Machine-learning estimates, not calculations

Q: What does ML-predicted r2SCAN+rVV10 give for hexagonal PbI2(0001) [4H polytype] on yellow TlI(010)?
A: The ideal work of separation (W_sep) is 0.2 J/m².

Q: What does ML-predicted r2SCAN+rVV10 give for W(110) bonded to HfN(001) (remark: this method has passed no lab check, and failed one on pairs that react)?
A: The separation work is 3.83 J/m².

Task: estimate the ML-predicted r2SCAN+rVV10 result for Cu3Au(111) on Ta2C(0001) (anti-CdI2 structure) (remark: this method has passed no lab check, and failed one on pairs that react).
Answer: separation work 4.32 J/m²

Task: estimate the ML-predicted r2SCAN+rVV10 result for body-centered tetragonal Pa(110) on body-centered cubic Li(100).
Answer: ideal work of separation (W_sep) 2.37 J/m²

Task: estimate the ML-predicted r2SCAN+rVV10 result for A15 Nb3Au(110) on cubic VH2(111).
Answer: ideal work of separation (W_sep) 3.69 J/m²

Task: estimate the ML-predicted r2SCAN+rVV10 result for Fd-3m ZrW2(100) on Ibam Ti6Ge5(010).
Answer: ideal work of separation (W_sep) 4 J/m²

Task: estimate the ML-predicted r2SCAN+rVV10 result for face-centered cubic Al(110) on fcc Cu(100).
Answer: ideal work of separation (W_sep) 2.65 J/m²

Q: What does ML-predicted r2SCAN+rVV10 give for trigonal PtSe2(0001) on CsCl-type VTc(111)?
A: The ideal work of separation (W_sep) is 2.1 J/m².

Q: What does ML-predicted r2SCAN+rVV10 give for Cu3Au-type NbIr3(100) on γ-Ni(111)?
A: The ideal work of separation (W_sep) is 5.34 J/m².

Task: estimate the ML-predicted r2SCAN+rVV10 result for P63/mmc V2GaC(0001) on Pm-3m ScPt(110).
Answer: ideal work of separation (W_sep) 3.59 J/m²

Q: What does ML-predicted r2SCAN+rVV10 give for cubic Ir(111) on rhombohedral TlErS2(0001) (remark: this method failed a lab check: work of separation)?
A: The ideal work of separation (W_sep) is 0.86 J/m².

Task: estimate the ML-predicted r2SCAN+rVV10 result for cubic PdCu3(110) on rhombohedral RbDyO2(10-14) (remark: this method failed a lab check: work of separation).
Answer: ideal work of separation (W_sep) 1.34 J/m²

Q: What does ML-predicted r2SCAN+rVV10 give for hexagonal Sc5Si3(0001) on cubic K2O(111) (remark: this method failed a lab check: work of separation)?
A: The ideal work of separation (W_sep) is 1.83 J/m².

Task: estimate the ML-predicted r2SCAN+rVV10 result for rhombohedral RbDyO2(0001) on rhombohedral Ba3Nb2O8(0001).
Answer: ideal work of separation (W_sep) 0.74 J/m²

Task: estimate the ML-predicted r2SCAN+rVV10 result for tetragonal BaNb7O9(001) on tetragonal PbTiO3(210) (remark: this method failed a lab check: work of separation).
Answer: ideal work of separation (W_sep) 1.6 J/m²

Task: estimate the ML-predicted r2SCAN+rVV10 result for P63/mmc Sr(10-10) on Pnma NiSi(001).
Answer: ideal work of separation (W_sep) 2.07 J/m²

Q: What does ML-predicted r2SCAN+rVV10 give for P42/mnm IrO2(100) on Pm-3m HfIr3(110)?
A: The ideal work of separation (W_sep) is 3.68 J/m².

Task: estimate the ML-predicted r2SCAN+rVV10 result for cubic YZn(100) on cubic PtP2(100) (remark: this method failed a lab check: work of separation).
Answer: ideal work of separation (W_sep) 3.38 J/m²

Task: estimate the ML-predicted r2SCAN+rVV10 result for tetragonal Ta2Ni(110) on L12 ThRh3(100).
Answer: ideal work of separation (W_sep) 5.97 J/m²

Task: estimate the ML-predicted r2SCAN+rVV10 result for Sn(100) bonded to Al-terminated Ti3AlC2(0001) (remark: this method has passed no lab check, and failed one on pairs that react).
Answer: separation work 1.53 J/m²

Task: estimate the ML-predicted r2SCAN+rVV10 result for hexagonal NiSb(0001) on cubic RbI(100) (remark: this method failed a lab check: work of separation).
Answer: ideal work of separation (W_sep) 0.64 J/m²

Task: estimate the ML-predicted r2SCAN+rVV10 result for marcasite-type NiSb2(010) on tetragonal PtS(101) (remark: this method failed a lab check: work of separation).
Answer: ideal work of separation (W_sep) 1.08 J/m²

Q: What does ML-predicted r2SCAN+rVV10 give for tetragonal Cu2ZnSiTe4(001) on tetragonal NaMgAs(101)?
A: The ideal work of separation (W_sep) is 0.62 J/m².

Task: estimate the ML-predicted r2SCAN+rVV10 result for Fm-3m Co2FeAl(100) on P63/mmc Ti(10-11).
Answer: ideal work of separation (W_sep) 5.7 J/m²